Machine-learning estimates, not calculations

Mo₂GaC(0001) (P6₃/mmc) covered by Ca(111) (Fm-3m) by surrogate r2SCAN+rVV10 → work of separation 2.48 J/m²
MnPt(001) (P4/mmm) covered by NdTe(100) (Fm-3m) by surrogate r2SCAN+rVV10 → work of separation 2.03 J/m²
ZrSi₂(001) (Cmcm) covered by NiAs(10-10) (P6₃/mmc) by surrogate r2SCAN+rVV10 → work of separation 1.83 J/m²
KZnF₃(100) (Pm-3m) covered by Cu₂O(110) (Pn-3m) by surrogate r2SCAN+rVV10 → work of separation 1.11 J/m²
Pnma NiGe(101) on P63mc CdBr2(0001) by surrogate r2SCAN+rVV10 (remark: this method failed a lab check: work of separation) → work of separation 0.26 J/m²
CaCl₂(100) (Pnnm) covered by Pd(100) (Fm-3m) by surrogate r2SCAN+rVV10 (remark: this method failed a lab check: work of separation) → work of separation 0.71 J/m²
Ce(001)–polar orthorhombic hafnia-type ZrO₂(100) interface by surrogate r2SCAN+rVV10 (remark: this method failed a lab check: a work of adhesion's change between two substrates) → work of separation 2.16 J/m²
TiGa₃(001) (I4/mmm) covered by TiAl₃(101) (I4/mmm) by surrogate r2SCAN+rVV10 → work of separation 3.01 J/m²